Machine-learning estimates, not calculations

Within ML-r²SCAN+rVV10, V(110)/Zr-terminated aluminium diboride-structured ZrB2(0001) (remark: this method has passed no lab check, and failed one on pairs that react) is found to have a work of separation of 4.4 J/m².